| Crystal | Method | Remark | Electron barrier [eV] |
|---|---|---|---|
| film of cubic tantalum(110) on cubic calcium oxide (100) | ML-r²SCAN+rVV10 with HSE06 band edges | this method failed a lab check | 0.99 |
| Im-3m Li(100) on F-43m AlSb(110) | ML-r²SCAN+rVV10 with HSE06 band edges | this method failed a lab check | 0.73 |
| film of cubic tantalum nitride (100) on orthorhombic barium hydride (100) | ML-r²SCAN+rVV10 with HSE06 band edges | this method failed a lab check | 0.93 |
| film of orthorhombic Pd3Te2(010) on cubic strontium titanate (100), fit 4 | ML-r²SCAN+rVV10 with HSE06 band edges | this method failed a lab check | 0.73 |